Every entry in this file is a machine-learned estimate of what the listed functional would return, not a calculated or measured result. Some random noise has been added.

[estimated r2SCAN+rVV10] The interfacial work of separation for Cr(110) deposited over B at 9.2 atoms per nm² on Si2N2O(110) (sinoite structure) (remark: this method failed its lab check) is 2.4 J/m2.
Estimated r2SCAN+rVV10 | the RuAl(110)/YF3(111) (β-YF3 structure) stack with a sheet density of 6.7e14 B atoms per cm² between the layers (remark: this method failed a lab check: a work of adhesion's change between two substrates) | interfacial work of separation (both surfaces relaxed, impurity retained by the one that binds it more strongly) | 0.6 J/m2
Density functional theory with estimated r2SCAN puts the energy of segregation (dopant at the optimal interface site minus dopant in the semiconductor) for an interstitial Co atom at the junction of Sc5Si3 and Si(111) (remark: an idealized interface) at about -2.4 eV.
The estimated r2SCAN segregation energy for an interface between TiSi2 (C54) and Ge(001) containing one Pt atom in an interstitial position (remark: an idealized interface) is -2.7 eV.
